Machine-learning estimates for materials that may not exist (not simulated directly).

| Compound | Symmetry | Case | Method | Remark | Result |
|---|---|---|---|---|---|
| ZnSi7 | P-43m | Zn and Si on each other's sites, charge: 0 | ML-r2SCAN meta-GGA | - | energy cost of swapping two nearby atoms 0.75 eV |
| AlV2CrRu3Br | P4/nmm | - | ML-r2SCAN meta-GGA | - | predicted E_g 0.00 eV |
| amorphous Ta2O5–Nb2O5–TiO2 (59.1 mol% Ta2O5, 14.8 mol% Nb2O5, 26.1 mol% TiO2) | - | - | ML-r2SCAN with HSE06's shift | a learned potential made the glass; this method failed a lab check | predicted band gap energy by the Tauc method 4.36 eV |
| Er4(Se4O10)(SO4)4 | P-1 | - | ML-HSE06 hybrid DFT | 4f levels left out | predicted E_g 6.20 eV |
| amorphous Ge39Si12As10Se39 (at.%) | - | - | ML-r2SCAN+rVV10 | a learned potential made the glass | Young's modulus (Y) 35.6 GPa |
| Rb2Zn3SiP4 | Cm | - | ML-r2SCAN+rVV10 | - | shear modulus μ 28.3 GPa |
| Sn2O(VO4)2 | Ibca | - | ML-r2SCAN meta-GGA | without LO-TO splitting | maximum zone-center phonon frequency (no LO-TO splitting) 986 cm^-1 |
| Ru(0001)/SrCuAs(10-10) contact | - | - | ML-r2SCAN+rVV10 with HSE06 band edges | this method failed a lab check | electron injection barrier 0.71 eV |
| platinum | - | dilute Ca dopant | ML-r2SCAN meta-GGA | - | enthalpy of dissolution of the solute from its elemental form -2.30 eV |
| Pr2SiO4(CN2) | P-1 | (100) surface, from the bulk band edges | ML-HSE06 hybrid DFT | 4f levels left out | ionization potential (IP) 5.93 eV |
| Nb3Ga on c-BN(110) | - | - | ML-r2SCAN with HSE06 band edges | this method failed a lab check | electron injection barrier 2.98 eV |
| LaSc2C2 | R-3m | - | ML-DFT (PBEsol) | - | enthalpy of formation -0.38 eV atom⁻¹ |
| a-Al2O3–V3Ta interface, interfacial oxygen 7 nm⁻² | - | - | ML-r2SCAN meta-GGA | a learned potential made the glass; this method failed a lab check | effective metal work function 4.25 eV |
| AcGeTe3(10-1) | P21/c | - | ML-r2SCAN meta-GGA | - | ionization potential (IP) 4.87 eV |
| amorphous B26H39N30Si5 (1.649 g/cm3) | - | - | ML-r2SCAN+rVV10 | a learned potential made the glass | Young's modulus (Y) 63 GPa |
| CaAl2O4 | C2/m | at 300 K | ML-r2SCAN meta-GGA | - | lattice contribution to thermal conductivity in the isotopically pure limit 12.9 W/(m·K) |
| CuSi3Ge2 | P63/mmc | - | ML-r2SCAN meta-GGA | - | bulk modulus B_0 86 GPa |
| ZrAsTe | P4/nmm | - | ML-r2SCAN+rVV10 | - | bulk modulus B_0 53 GPa |
| Pd(111)/single-layer PdSe2 junction | - | - | ML-r2SCAN+rVV10 with HSE06 band edges | this method failed a lab check | electron injection barrier 1.03 eV |
| NaRb5Te8 | C2 | - | ML-r2SCAN+rVV10 | - | κ_L (avg., isotopically pure, 300 K, r2SCAN-BTE) 0.38 W/(m·K) |
| V5GaBi | P4/mmm | - | ML-r2SCAN meta-GGA | - | enthalpy of formation -0.06 eV atom⁻¹ |
| Be3Mo2O9(121) | P-1 | from the bulk band edges | ML-r2SCAN meta-GGA | - | ionization potential (IP) 8.14 eV |
| MgBeS2(110) | I-42d | - | ML-r2SCAN+rVV10 | - | ionization potential (IP) 6.64 eV |
| BaB2C4(010) | Cmcm | - | ML-r2SCAN meta-GGA | - | surface energy γ 0.57 J/m² |
| Zr6Ni11Pt | Pm-3m | - | ML-r2SCAN meta-GGA | - | shear modulus μ 54 GPa |
| Ti3Mn7Al2In6Pd22 | Pm-3m | - | ML-r2SCAN meta-GGA | - | enthalpy of formation -0.60 eV atom⁻¹ |
| Sc6PtAg5 | Immm | - | ML-r2SCAN meta-GGA | - | enthalpy of formation -0.45 eV atom⁻¹ |
| K2PtNb6Cl18 | R-3 | - | ML-r2SCAN+U | - | average electron effective mass 20.5 m_e |
| Cu16WMo7O32 | P1 | - | ML-HSEsol | - | predicted E_g 2.04 eV |
| Zr2Zn | I4/mcm | - | ML-r2SCAN meta-GGA | - | plasma frequency 3.33 eV |
| Gd3Y5O12 | P1 | - | ML-r2SCAN meta-GGA | - | bulk modulus B_0 148 GPa |
| NaPb4Te5 | Immm | - | ML-r2SCAN+rVV10 | - | bulk modulus B_0 39.4 GPa |